Sr6CaCo6O16 [P-6m2]
functional: ML-r2SCAN meta-GGA
static dielectric constant κ: 17.9

Si0.6Ti0.4O1.11N0.6 glass
functional: ML-r2SCAN+rVV10
remark: a learned potential made the glass
energy of formation from the elements: -2.36 eV/atom

Bi4Zr3O12 [P1], O vacancy
functional: ML-HSE06 hybrid DFT
remark: further charges may be stable
(0/+) defect level above the top of the valence band: 2.86 eV

KNO3(11-20)/MgGeP2(001) junction
functional: ML-r2SCAN+rVV10 with HSE06 band edges
band offset VBM(KNO3) − VBM(MgGeP2): -3.51 eV

Zn4SbTe2I [I-42m], V_{I}× center, I-rich
functional: ML-r2SCAN+rVV10
defect formation energy: 3.08 eV

In3LuO6 [R-3]
functional: ML-r2SCANh
remark: without LO-TO splitting
highest-frequency Γ mode without LO–TO splitting: 646 cm-1

Ca3Gd28In9Ga9Rh7 [P3m1]
functional: ML-DFT (PBEsol)
estimated band-gap energy: 0.00 eV

C4H12PtO [P4/nmm]
functional: ML-r2SCAN+rVV10
hole eff. mass: 4.4 mₑ

EuCl3·6H2O [P2/c]
functional: ML-r2SCAN meta-GGA
remark: without LO-TO splitting
highest-frequency Γ mode without LO–TO splitting: 3775 cm-1

In2O3-Ga2O3-P2O5 glass (molar ratio 54:29:17)
functional: ML-r2SCAN+rVV10
remark: a learned potential made the glass
Young modulus: 95 GPa

Si1−xGex (x = 0.65625)/Si1−xGex (x = 0.6875) interface, pseudomorphic on Ge(001)
functional: ML-HSE06 + SOC
remark: this method failed a lab check
band offset VBM(Si0.34375Ge0.65625) − VBM(Si0.3125Ge0.6875): -0.02 eV

C [P63/mmc], Au at infinite dilution
functional: ML-r2SCAN+rVV10
solution energy E_sol (elemental solute reference): 7.25 eV

Ba5Ti2Fe2Co2CuO16 [P1]
functional: ML-r2SCAN+U
hole eff. mass: 7.7 mₑ

Sc10Pb3Co3 (10-10) surface [P-62m]
functional: ML-r2SCAN+rVV10
workfunction: 4.10 eV

ZrCr6B4 [P-6m2]
functional: ML-r2SCAN meta-GGA
shear modulus: 165 GPa

BiCoMn2O6 [P-3m1]
functional: ML-HSE06 hybrid DFT
estimated band-gap energy: 0.29 eV